Machine-learning estimates, not calculations

O hopping between interstitial positions in carborundum (No. 216) (3C, charge state -2) was studied in ML-estimated r2SCAN meta-GGA, where its migration barrier equals 2.84 eV.